ML estimates for real and hypothetical materials (not calculations):

| Crystal | Symmetry | Case | Functional | Remark | Result |
|---|---|---|---|---|---|
| Ti4Bi2P | I4/mcm | - | ML-DFT-r2SCAN | - | estimated Eg 0.00 eV |
| Ba2TiO4 | Pnma | Ba migration by the vacancy mechanism, charge: 2, path: the easiest | ML-HSE06 on a learned potential's paths | - | E_mig 1.34 eV |
| monoclinic IrSiAsP | P21/c | - | ML-DFT-r2SCAN | - | ε∞ 16.3 |
| monoclinic AgAl2O2(PO4) | C2/c | calculated at 300 K | ML-DFT-r2SCAN | - | lattice thermal conductivity without isotope scattering 1.90 W/mK |
| hexagonal NbN (0001) | P-62m | - | ML-DFT-r2SCAN | - | vacuum work function 4.97 eV |
| rhombohedral WMo3Re4 | R-3m | V_Re⁰, Re-rich limit | ML-DFT-r2SCAN | - | ΔEf 2.05 eV |
| Mg2BrCl3 | R-3m | Cl vacancy, in the growth that favours it most | ML-r2SCAN+rVV10 with HSE06 band edges | further charges may be stable | formation energy ΔEf with the Fermi level at the center of the bandgap 0.49 eV |
| tetragonal YPt5Sb | P4/mmm | - | ML-DFT-r2SCAN | - | estimated Eg 0.00 eV |
| K3Na3I2O8 | Pbcn | - | ML-DFT-r2SCAN | - | effective mass of a hole (m*h) 8.8 m₀ |
| orthorhombic AcMg2Cu | Cmcm | actinium vacancy hopping, path: the easiest | ML-r2SCAN on a learned potential's paths | - | E_mig 0.96 eV |
| Al34.3La9.7O36.4N19.6 glass | - | - | ML-r2SCAN with HSE06's shift | a learned potential made the glass; this method failed a lab check | estimated optical band gap (Tauc) 4.37 eV |
| MgIr2–SiGe(001) interface | - | - | ML-r2SCAN with HSE06 band edges | this method failed a lab check | electron barrier height 0.70 eV |
| YZrPSe | R3m | - | ML-DFT-r2SCAN | - | unscreened plasma frequency 2.15 eV |
| In0.3125Al0.6875P/In0.125Al0.3125Ga0.5625As0.5625Sb0.4375 on InP(001) | - | - | ML-HSE06+SOC | this method failed a lab check | conduction band offset of In0.125Al0.3125Ga0.5625As0.5625Sb0.4375 with respect to In0.3125Al0.6875P 0.21 eV |
| crystalline W3TiC4/a-Al2O3 interface | - | - | ML-DFT-r2SCAN | a learned potential made the glass; this method failed a lab check | effective work function (EWF) 4.18 eV |
| rhombohedral Zn3In2S6 | R3 | - | ML-r2SCAN and r2SCAN+rVV10 | - | ε∞ 5.55 |
| P6222 NbGe2(10-10) on P4/nmm WO3(001) | - | - | ML-r2SCAN+rVV10 with HSE06 band edges | this method failed a lab check | electron barrier height -0.78 eV |
| Cs2KNaHf2Te6 | P63mc | - | ML-r2SCAN+rVV10 | without LO-TO splitting | top zone-centre optical mode 200 cm^-1 |
| monolayer WSi2N4/Ta2Se interface | - | - | ML-r2SCAN+rVV10 with HSE06 band edges | this method failed a lab check | electron barrier height 0.84 eV |
| amorphous SiO2/HfO2 with a mixed-oxide dipole layer (50% Lu, 50% B) | - | - | ML-DFT-r2SCAN | a learned potential made the glass; this method failed a lab check; the HfO2 is largely crystalline | gate threshold voltage shift -0.185 V |
| ScZn12–Si(001) interface | - | - | ML-DFT-r2SCAN | - | interface energy E_int 0.94 J m-2 |
| hexagonal SrPtSb | P-6m2 | - | ML-DFT-r2SCAN | - | bulk resistivity at room temperature 27.2 μΩ cm |
| orthorhombic AgIO2F2 (010) | Cmcm | from the bulk band edges | ML-DFT-HSE06 | - | ionization energy 7.77 eV |
| Ti-Ta-O glass (cation ratio Ti:Ta = 74:26) | - | - | ML-r2SCAN+rVV10 | a learned potential made the glass | density ρ 5.18 g/cc |
| cubic Sc3NbN (310) | Pm-3m | - | ML-DFT-PBEsol | - | γ_surf 1.68 J m-2 |
| Zr(0001) on Ti-ended Ti5Si3(10−11) (Mn5Si3 structure) | - | - | ML-r2SCAN+rVV10 | this method failed a lab check | ideal work of separation (W_sep) 3.64 J m-2 |
| tetragonal Ba2Zr5O9 (103) | P4/mmm | - | ML-RPBE | - | RPBE ΔE_ads(*H) -0.75 eV |
| platinum containing dissolved hydrogen at 600 kelvin | - | - | ML-DFT-r2SCAN | - | ΔG_seg (bulk → GB) -0.14 eV |
| amorphous Ga56Zn24As20 oxide | - | - | ML-DFT-r2SCAN | a learned potential made the glass | static k value 11.1 |
| tetragonal LaMg4GaHg2Te8 | P-4 | - | ML-DFT-HSE06 | - | estimated Eg 1.22 eV |
| tetragonal SrMn2Co2Al2Ge2 | I4mm | - | ML-DFT-r2SCAN | - | shear modulus of elasticity 58 GPa |
| La-Zr-Ta-O glass (cation ratio La:Zr:Ta = 47:40:13) | - | - | ML-r2SCAN+rVV10 | a learned potential made the glass | ΔEf -3.67 eV per atom |